- Sc12C5N (C2/m, #12), (1 1 -1) face: an ML model of the study of adsorption in HSE06+D4 (starting from r2SCAN's structures) NH3 adsorption energy (HSE06+D4) -1.53 eV
- Cu2Si (C2/m, #12), (1 0 -1) face: ML-r²SCAN r2SCAN-calculated adsorption energy E_ads for HCOO -1.76 eV
- Tm2Ni3C5 (I-4m2), (100) surface: ML-r²SCAN r2SCAN-calculated adsorption energy E_ads for H2O -1.12 eV
- La5YGe4 (Cc), (010) surface: ML-RPBE hydrogen adsorption energy calculated with the RPBE functional -0.75 eV
- Hf6IrGa2 (Cmcm, #63), (0 0 1) face: an ML model of the study of adsorption in HSE06+D4 (starting from r2SCAN's structures) CO adsorption energy (HSE06+D4) -3.73 eV
- In8BC3As4 (R-3m, #166), (01-12) face: an ML model of the study of adsorption in HSE06+D4 (starting from r2SCAN's structures) CO adsorption energy (HSE06+D4) -0.81 eV
- zinc pyrovanadate (Zn2V2O7) (C2/c, #15), (3 1 1) face: ML-RPBE RPBE Ead(OH) 1.72 eV
- Ca5Ni9P7 (P-6), (10-10) surface: an ML model of the study of adsorption in HSE06 (starting from r2SCAN's structures) ΔE_ads(OH) at the HSE06 level -1.71 eV
- Mg5RhAg4 (P4/mmm, #123), (1 0 1) face: an ML model of the study of adsorption in HSE06 (starting from r2SCAN+rVV10's structures) ΔE_ads(CO) at the HSE06 level -1.61 eV
- RuGa3Sn8 (Pm-3m), (111) surface: an ML model of the study of adsorption in HSE06+D4 (starting from r2SCAN's structures) E_ads(H) from HSE06+D4 0.04 eV
- CaCu5-type ThNi5, (10-10) face: ML-RPBE RPBE Ead(OH) -1.53 eV
- CaY4O7 (Pmn2_1, #31), (0 1 0) face: an ML model of the study of adsorption in HSE06+D4 (starting from r2SCAN's structures) NH3 adsorption energy (HSE06+D4) -1.25 eV
- Cs2Ba (P6_3/mmc, #194), (21-30) face: ML-RPBE carbon adsorption energy calculated with the RPBE functional 3.72 eV
- Ti2Te2IrRh (Pm, #6), (0 1 3) face: ML-r²SCAN r²SCAN adsorption energy of H -0.68 eV
- Mn2Al3Fe2Pt2Au5 (P-3m1, #164), (0001) face: ML-RPBE RPBE Ead(CH3) 1.23 eV
- Ni2RhTe4 (P-1), (100) surface: ML-r²SCAN r²SCAN adsorption energy of H 0.01 eV
- Hf3Ge3N (Fd-3m, #227), (1 1 1) face: ML-r²SCAN r²SCAN adsorption energy of H -0.74 eV
- Y5N4 (I4/mmm, #139), (0 0 1) face: ML-RPBE RPBE Ead(CO) -2.86 eV
- Hf2Ni2Si3 (Cmcm, #63), (1 1 4) face: ML-r²SCAN r²SCAN adsorption energy of O -1.68 eV
- W2CoIn2 (Immm, #71), (1 1 2) face: ML-RPBE nitrogen adsorption energy calculated with the RPBE functional -1.03 eV
- TaAlO4 (I4_1/amd, #141), (1 0 1) face: an ML model of the study of adsorption in HSE06 (starting from r2SCAN's structures) ΔE_ads(OH) at the HSE06 level 2.02 eV
- LiAlTa2Nb2O12 (C2/m, #12), (1 0 0) face: ML-r²SCAN r²SCAN adsorption energy of O 3.30 eV
- Hf2Zn17 (R-3m, #166), (01-12) face: ML-r²SCAN r2SCAN-calculated adsorption energy E_ads for OOH 2.13 eV
- PrBr (R-3m), (01-12) surface: ML-RPBE oxygen adsorption energy calculated with the RPBE functional -1.97 eV
- SrRhSi (P4/nmm, #129), (0 0 1) face: an ML model of the study of adsorption in HSE06+D4 (starting from r2SCAN's structures) E_ads(H) from HSE06+D4 -0.47 eV
- niobium indium carbide (Nb2InC) (P-3m1, #164), (01-11) face: ML-RPBE carbon adsorption energy calculated with the RPBE functional 1.92 eV
- LaZn2As2 (P-3m1, #164), (10-12) face: an ML model of the study of adsorption in HSE06+D4 (starting from r2SCAN's structures) E_ads(H) from HSE06+D4 -0.31 eV
- ZrAsSc (Immm, #71), (0 1 1) face: an ML model of the study of adsorption in HSE06 (starting from r2SCAN+rVV10's structures) DFT-HSE06 adsorption energy of atomic sulfur -3.53 eV
- La2Pd2Ga (Immm, #71), (0 0 1) face: ML-RPBE hydrogen adsorption energy calculated with the RPBE functional -0.31 eV
- HfZr2N (P6/mmm, #191), (10-13) face: ML-r²SCAN r²SCAN adsorption energy of F -3.29 eV
- LiBa2AlO4 (P2_1/m, #11), (0 0 1) face: an ML model of the study of adsorption in HSE06+D4 (starting from r2SCAN's structures) OH adsorption energy (HSE06+D4) 0.98 eV
- Zr2CuN (P6_3/mmc, #194), (10-10) face: ML-r²SCAN r2SCAN-calculated adsorption energy E_ads for CH3 -0.21 eV